Machine-learning estimates, not calculations

crystal  functional  remark  interfacial work of separation [J/m^2]
ScNbO4(010) with a Pb(110) overlayer  ML-r²SCAN+rVV10  this method failed a lab check: work of separation  0.41
Sm2O2S(0001) with a Pb(100) overlayer  ML-r²SCAN+rVV10  this method failed a lab check: work of separation  0.47
Cu(111) on LiYF4(112) (scheelite structure)  ML-r²SCAN+rVV10  this method failed a lab check: a work of adhesion's change between two substrates  0.44
MgTi2O5(001) with a V3Ge(100) overlayer  ML-r²SCAN+rVV10  this method failed a lab check: work of separation  2.37